1. amorphous Fe47Co31B18Cr4 alloy: ML-r²SCAN (remark: a learned potential made the glass; the modulus is about 15% above a fully relaxed glass's) Young's modulus (Y) 173 GPa
2. monoclinic Ba3In2P4S16 (space group P2_1/c, no. 14), (010) surface plane: ML-r²SCAN IP 5.81 eV